Properties predicted by machine learning for real and hypothetical materials.

rhombohedral LuFe2CrO6 in R3 by ML-r2SCAN+U (remark: without LO-TO splitting) -> top optical phonon 663 cm-1
K4SnSi7As12 in C2/c by ML-r2SCANh (remark: without LO-TO splitting) -> top optical phonon 444 cm-1
rhombohedral Y3NbO7 in R-3m by ML-r2SCAN+U (remark: without LO-TO splitting) -> top optical phonon 840 cm-1
tetragonal Sc4PtSe3 in I4/mmm by ML-r2SCAN meta-GGA (remark: without LO-TO splitting) -> top optical phonon 261 cm-1
monoclinic Pt(C2H8N2)(C2O4) in C2/m by ML-r2SCAN+rVV10 (remark: without LO-TO splitting) -> top optical phonon 3480 cm-1
triclinic K3CdAs2N in P-1 by ML-r2SCAN+rVV10 (remark: without LO-TO splitting) -> top optical phonon 1136 cm-1
LaSm2Si5IrW3 in P-3 by ML-r2SCAN meta-GGA (remark: without LO-TO splitting) -> top optical phonon 423 cm-1
monoclinic NaMo3O8 in C2/m by ML-r2SCAN+U (remark: without LO-TO splitting) -> top optical phonon 961 cm-1
trigonal ordered Ba0.5Ca0.5AgP in P-3m1 by ML-r2SCAN meta-GGA (remark: without LO-TO splitting) -> top optical phonon 249 cm-1
triclinic Cd(InH4Mo2S)2(SInMo)2·2H2O in P-1 by ML-r2SCAN+rVV10 (remark: without LO-TO splitting) -> top optical phonon 2330 cm-1
cubic ZnPt2 in Fm-3m by ML-r2SCAN meta-GGA (remark: without LO-TO splitting) -> top optical phonon 178 cm-1
monoclinic PbFe2V2O8F2 in C2/m by ML-r2SCAN+U (remark: without LO-TO splitting) -> top optical phonon 947 cm-1